Machine-learning estimates for possibly hypothetical materials (not first-principles results)

At the ML-r²SCAN level, the copper titanium telluride Cu2TiTe3 (Cc) shows a κL (avg., isotopically pure, 300 K, r2SCAN-BTE) of 3.8 W/m·K.

According to ML-r²SCAN, the magnesium zinc selenide Mg3ZnSe4 (P-43m) has a κL (avg., isotopically pure, 300 K, r2SCAN-BTE) of 16.4 W/m·K.

At the ML-r²SCAN level, Sr6ScAl(LaO3)6 (R-3) (evaluated at temperature T = 300 K) shows a κL (isotopically pure) of 2.04 W/m·K.

According to ML-r²SCAN, the mercury iron fluoride Hg2FeF8 (P21/c) (evaluated at temperature T = 300 K) has a κL (isotopically pure) of 0.92 W/m·K.

At the ML-r²SCAN level, C18H9N5 (P-1) (at 300 K) shows a κL (isotopically pure) of 2.46 W/m·K.

At the ML-r²SCAN level, CaMgS2 (P4/mmm) (at 300 K) shows a κL (isotopically pure) of 6.4 W/m·K.

At the ML-r²SCAN level, BaMg3(BO3)2F2 (P-3) (at 300 K) shows a κL (isotopically pure) of 3.9 W/m·K.

According to ML-r²SCAN, the lithium thallium oxide LiTl3O2 (P-1) (evaluated at temperature T = 300 K) has a κL (isotopically pure) of 0.86 W/m·K.

At the ML-r²SCAN+D4 level, the sodium magnesium iridium hydride NaMgIrH4 (P21/m) (temperature: 300) shows a κL (avg., isotopically pure, 300 K, r2SCAN-BTE) of 3.14 W/m·K.

At the ML-r²SCAN+rVV10 level, TlCuTeS3 (P213) (at 300 K) shows a κL (isotopically pure) of 0.36 W/m·K.

According to ML-r²SCAN, the zinc manganese sulfide Zn2MnS3 (Cc) (evaluated at temperature T = 300 K) has a κL (isotopically pure) of 20.3 W/m·K.

At the ML-r²SCAN level, C9H20N4 (Cmc21) (at 300 K) shows a κL (isotopically pure) of 1.42 W/m·K.